Learned estimates of DFT results for real and hypothetical materials (not simulated directly):

palladium thiophosphate (0001) [P3̄m1] grown on Zr₃GeO₈(001) [I4̄2m]
functional: ML-r2SCAN+rVV10 with HSE06 band edges
Ev(film) - Ev(substrate): 1.29 eV

hexagonal ZnSe (space group P6₃mc), Na replacing Zn, in the growth limit that most favours this defect
functional: ML-r2SCAN with HSE06 band edges
remark: further charges may be stable
defect formation enthalpy with the Fermi energy at midgap: 0.35 eV

aluminum arsenide/In₀.₁₈₇₅Al₀.₀₆₂₅Ga₀.₇₅As₀.₈₇₅Sb₀.₁₂₅, strained to GaAs (001)
functional: ML-HSE06 + spin-orbit coupling
remark: this method failed a lab check
Ev(first layer) - Ev(second layer): -0.85 eV

monoclinic Os₃As₂S₄ (space group P2₁)
functional: ML-evGW0
predicted bandgap energy: 1.08 eV